Machine-learning estimates for possibly hypothetical materials:

Task: estimate the ML-r2SCAN+rVV10 result for CrV2Te3 [Cmcm] (remark: without LO-TO splitting).
Answer: maximum zone-center phonon frequency (no LO-TO splitting) 254 cm-1

Q: What does ML-r2SCAN with HSE06 band edges give for the Mn_Mg defect in GeMgO3 [C2/c] (in the growth that favours it most) (remark: further charges may be stable)?
A: The energy of defect formation with the Fermi level at the gap centre is -0.29 eV.

Q: What does ML-r2SCAN give for NiPt(120) [Amm2]?
A: The workfunction is 5.03 eV.

Task: estimate the ML-r2SCAN+rVV10 result for monolayer MoSSe (S side down) on an As(0001) electrode.
Answer: unrelaxed work of separation W_sep 0.28 J m-2

Task: estimate the ML-r2SCAN result for HfMnRhZr [P4mm].
Answer: plasma frequency 3.10 eV

Q: What does ML-r2SCAN give for an amorphous SiO2/HfO2 gate stack with 75% B–25% Cs oxide dipole layer (remark: a learned potential made the glass; this method failed a lab check; the HfO2 is largely crystalline)?
A: The V_th shift is -0.968 V.

Q: What does ML-r2SCAN give for AlPt4 [Cmme]?
A: The bulk resistivity at room temperature is 17.1 micro-ohm cm.

Task: estimate the ML-r2SCAN result for Ca3Pb13Pd4 [Pmma].
Answer: B_0 52 GPa